Estimates, from a fitted model

For each compound: ML-estimated band gap [eV]; ML-estimated melting point [kelvin]; ML-estimated Debye temperature [K]; ML-estimated bulk modulus K [GPa]; ML-estimated static relative permittivity
La8Bi2S15 (lanthanum bismuth sulfide) | 1.66 1723 272 67 29.0
Bi1.06Sb0.94Te2S (R-3m) | 0.29 906 177 42.5 117
CaAsSe | 1.28 1439 259 44.7 15.1
Lu0.5Pr0.5ZnAsO | 1.72 1830 301 87 24.1
KHoGeSe4 (P21) | 2.21 1173 182 24.2 11.4
Na2Ag2GeTe4 | 0.98 857 142 24.4 15.3
La2Sn2Te7 (lanthanum tin telluride) | 0.18 1185 175 39.2 22.2
BiOBr0.87I0.13 (P4/nmm, No. 129) | 2.22 882 163 42.1 43.1
Cs2Cd0.15Hg5.85S7 (cesium cadmium mercury sulfide) | 1.63 956 147 36.8 16.2
Li3Eu2MgAs3 (lithium europium magnesium arsenide) | 0.95 1471 303 42.9 15.3
Al2Zn0.2Mg0.8O4 | 7.53 2123 854 202 8.2
CoAl2S4 (cobalt aluminum sulfide) | 1.95 1499 391 67 10.6
Ce0.4Pr0.6N (cerium praseodymium nitride) | 0.99 2226 361 131 46.4
K4BaW3O12 (potassium barium tungsten oxide) | 4.69 1218 242 36.1 8.9
Sm2GeI2 | 0.38 1348 159 26.0 13.9
SmCdPO | 1.98 1808 321 99 20.5